Values estimated by a neural network for possibly hypothetical materials (not first-principles results).

With ML-r2SCAN with HSE06's shift, we obtain for glassy BiLaBAlON (20.9 at.% Bi, 13.8 at.% La, 6.2 at.% B, 3.6 at.% Al, 32.7 at.% O and 22.7 at.% N) (remark: a learned potential made the glass; this method failed a lab check) an estimated Tauc gap of 2.58 eV.

Calculations on glassy niobium silicon oxide (Si/(Nb+Si) = 0.42) with ML-r2SCAN with HSE06's shift (remark: a learned potential made the glass; this method failed a lab check) yield an estimated Tauc gap of 4.46 eV.

Calculations on glassy ScAlZrON (25 at.% Sc, 10.5 at.% Al, 4.8 at.% Zr, 53.1 at.% O and 6.6 at.% N) with ML-r2SCAN with HSE06's shift (remark: a learned potential made the glass; this method failed a lab check) yield an estimated Tauc gap of 4.35 eV.

With ML-r2SCAN with HSE06's shift, we obtain for amorphous Te67Pb24Fe9 oxide (remark: a learned potential made the glass; this method failed a lab check) an estimated Tauc gap of 3.52 eV.